A fitted model's guesses for real and hypothetical materials (not calculations):

Formula	Space group	Functional	Hole DOS mass mdh [m0]
As18H17BrCl2O2	P21	ML-r²SCAN+rVV10	4.0
barium zinc osmium oxide Ba6ZnOs3O15	Cmmm	ML-r2SCAN meta-GGA	7.9
BiY2BO6	C2/c	ML-r2SCAN meta-GGA	4.7
lead niobium oxide Pb3Nb2O8	P1	ML-r2SCAN meta-GGA	2.77
Na2WTe4O12	C2/c	ML-r2SCAN meta-GGA	4.2
HfZr3Be4N8	C2/c	ML-r2SCAN meta-GGA	1.05
barium gadolinium zinc oxide Ba5Gd8Zn4O21	I4/m	ML-r2SCAN meta-GGA	2.57
C12H18Cl4N4Hg	P-1	ML-r²SCAN+rVV10	7.1